# Properties predicted by machine learning for real and hypothetical materials (not calculations)

ML-r2SCAN shifted to the HSE06 gap gives orthorhombic AgBiScNbO<sub>6</sub> (Pnma, orthorhombic) a Δn (long-wavelength limit) of 0.049.

ML-r²SCAN gives rhombohedral Ti<sub>5</sub>Se<sub>2</sub>S<sub>3</sub>O<sub>5</sub> (R-3m, rhombohedral) (temperature: 300 K) a median mean free path of heat-carrying phonons of 57 nm.